Li on Hg's site in CuHg2GaS4 (I-4) (in the growth that favours it most) was studied in ML-r2SCAN with HSE06 band edges (remark: further charges may be stable), where its formation energy with Fermi level in mid gap equals 0.22 eV.
The Hᵢ defect in Hf₂TlN₃ (P3̄m1) was studied in an ML model of the study of a defect (r2SCAN, against HSE06's band edges) (remark: further charges may be stable), where its defect's formation energy in mid-gap, under the growth that favours it equals 1.33 eV.
The Seᵢ defect in ordered ZnSe₀.₇₅S₀.₂₅ (R3m) (in the growth limit that most favours this defect) was studied in ML-r2SCAN with HSE06 band edges (remark: further charges may be stable), where its formation energy with Fermi level in mid gap equals 2.30 eV.
The Se_S defect in Be₂Zn₂HgS₅ (C2) was studied in an ML model of the study of a defect (r2SCAN+rVV10, against HSE06's band edges) (remark: further charges may be stable), where its defect's formation energy in mid-gap, under the growth that favours it equals 0.22 eV.
Within ML-r2SCAN with HSE06 band edges, Al on Zr's site in Ba2Zr7O16 (R-3) (in the growth that favours it most) (remark: further charges may be stable) is found to have a formation energy with Fermi level in mid gap of 0.87 eV.
Within ML-r2SCAN+rVV10 with HSE06 band edges, the Vac_In defect in In₃AgTe₅ (R3) (in the growth limit that most favours this defect) (remark: further charges may be stable) is found to have a formation energy with Fermi level in mid gap of 1.15 eV.
The Sn_Bi defect in α-Mo₃Bi₂O₁₂ (in the growth limit that most favours this defect) was studied in ML-r2SCAN with HSE06 band edges (remark: further charges may be stable), where its formation energy with Fermi level in mid gap equals 1.23 eV.
Within ML-r2SCAN with HSE06 band edges, the Hᵢ defect in wurtz-stannite GaCd₂AgS₄ (in the growth limit that most favours this defect) (remark: further charges may be stable) is found to have a formation energy with Fermi level in mid gap of 1.16 eV.
The Dyᵢ defect in Ag₃Dy₃Sb₄ (I4̄3d) was studied in an ML model of the study of a defect (r2SCAN+rVV10, against HSE06's band edges) (remark: further charges may be stable), where its defect's formation energy in mid-gap, under the growth that favours it equals 4.68 eV.
The In_Cd defect in ordered CdSiAs₀.₅P₁.₅ (C2) (in the growth limit that most favours this defect) was studied in ML-r2SCAN with HSE06 band edges (remark: further charges may be stable), where its formation energy with Fermi level in mid gap equals 0.22 eV.
The Vac_Cd defect in ordered CdTe₀.₅S₀.₅ (P3m1) (in the growth limit that most favours this defect) was studied in ML-r2SCAN with HSE06 band edges (remark: further charges may be stable), where its formation energy with Fermi level in mid gap equals 1.38 eV.
Within ML-r2SCAN with HSE06 band edges, the Pd_Li defect in Ti₆Li₂O₁₃ (C2/m) (in the growth limit that most favours this defect) (remark: further charges may be stable) is found to have a formation energy with Fermi level in mid gap of 0.58 eV.
F on O's site in Rb2ZrSi3O9 (P63/m) (in the growth that favours it most) was studied in ML-r2SCAN with HSE06 band edges (remark: further charges may be stable), where its formation energy with Fermi level in mid gap equals 0.04 eV.
The S_P defect in ordered InSb₀.₅P₀.₅ (I4̄2d) (in the growth limit that most favours this defect) was studied in ML-r2SCAN with HSE06 band edges (remark: further charges may be stable), where its formation energy with Fermi level in mid gap equals 0.20 eV.
Within ML-r2SCAN with HSE06 band edges, Sr on Ca's site in CaCuSF (P4/nmm) (in the growth that favours it most) (remark: further charges may be stable) is found to have a formation energy with Fermi level in mid gap of 0.21 eV.
Within ML-r2SCAN with HSE06 band edges, the Ca_Ga defect in Ga₂Ca₅P₆ (Pbam) (in the growth limit that most favours this defect) (remark: further charges may be stable) is found to have a formation energy with Fermi level in mid gap of 1.47 eV.
The S_P defect in ordered Ca₃BiAs₀.₅P₀.₅ (P2₁/c) (in the growth limit that most favours this defect) was studied in ML-r2SCAN+rVV10 with HSE06 band edges (remark: further charges may be stable), where its formation energy with Fermi level in mid gap equals 0.64 eV.
Interstitial H in GeSeS (P21/c) was studied in an ML model of the study of a defect (r2SCAN+rVV10, against HSE06's band edges) (remark: further charges may be stable), where its defect's formation energy in mid-gap, under the growth that favours it equals 1.37 eV.
Within ML-r2SCAN with HSE06 band edges, the Nb_Sc defect in Nb₁₂Ga₃ScO₃₆ (Cm) (in the growth limit that most favours this defect) (remark: further charges may be stable) is found to have a formation energy with Fermi level in mid gap of -2.10 eV.
The O_S defect in NaSbS₂ (C2/c) (in the growth limit that most favours this defect) was studied in ML-r2SCAN with HSE06 band edges (remark: further charges may be stable), where its formation energy with Fermi level in mid gap equals 0.65 eV.
Within ML-r2SCAN+rVV10 with HSE06 band edges, Ca vacancy in Ca2GeTe2Se2 (P21/m) (in the growth that favours it most) (remark: further charges may be stable) is found to have a formation energy with Fermi level in mid gap of 0.76 eV.
Within an ML model of the study of a defect (r2SCAN, against HSE06's band edges), the Hᵢ defect in Hf₂ON₂ (P1) (remark: further charges may be stable) is found to have a defect's formation energy in mid-gap, under the growth that favours it of 0.73 eV.
Within ML-r2SCAN with HSE06 band edges, the N_O defect in TeO₂ (P4₁2₁2) (in the growth limit that most favours this defect) (remark: further charges may be stable) is found to have a formation energy with Fermi level in mid gap of 2.81 eV.
The Zn_Si defect in Mg₂SiO₄ (Imma) (in the growth limit that most favours this defect) was studied in ML-r2SCAN with HSE06 band edges (remark: further charges may be stable), where its formation energy with Fermi level in mid gap equals 1.44 eV.
Within ML-r2SCAN with HSE06 band edges, the Be_B defect in Mg₃BN₃ (P4/mmm) (in the growth limit that most favours this defect) (remark: further charges may be stable) is found to have a formation energy with Fermi level in mid gap of 0.31 eV.
Within ML-r2SCAN with HSE06 band edges, the Vac_La defect in PtLaSb (F4̄3m) (in the growth limit that most favours this defect) (remark: further charges may be stable) is found to have a formation energy with Fermi level in mid gap of 1.42 eV.
Within ML-r2SCAN+rVV10 with HSE06 band edges, Mg on Cu's site in Cu3SbS3 (P212121) (in the growth that favours it most) (remark: further charges may be stable) is found to have a formation energy with Fermi level in mid gap of 1.19 eV.
Within an ML model of the study of a defect (r2SCAN, against HSE06's band edges), Au on In's site in InAs (P63mc) (remark: further charges may be stable) is found to have a defect's formation energy in mid-gap, under the growth that favours it of 1.86 eV.
Interstitial Fe in Fe2O3 (Pbcn) (in the growth that favours it most) was studied in ML-r2SCAN with HSE06 band edges (remark: further charges may be stable), where its formation energy with Fermi level in mid gap equals 1.13 eV.
Within ML-r2SCAN with HSE06 band edges, the Hf_Ta defect in Ta₂Ca₂O₇ (C2/m) (in the growth limit that most favours this defect) (remark: further charges may be stable) is found to have a formation energy with Fermi level in mid gap of 0.24 eV.
The Vac_Mg defect in CdMg₂Se₃ (Cmc2₁) (in the growth limit that most favours this defect) was studied in ML-r2SCAN with HSE06 band edges (remark: further charges may be stable), where its formation energy with Fermi level in mid gap equals 1.80 eV.
Within an ML model of the study of a defect (r2SCAN, against HSE06's band edges), the Oᵢ defect in Sc₃LaO₆ (P2₁/m) (remark: further charges may be stable) is found to have a defect's formation energy in mid-gap, under the growth that favours it of 2.15 eV.